SiPN3 (space group P21, monoclinic) was studied in ML-r2SCAN, without spin-orbit coupling, over all directions, where its electron band mass equals 0.8 mₑ.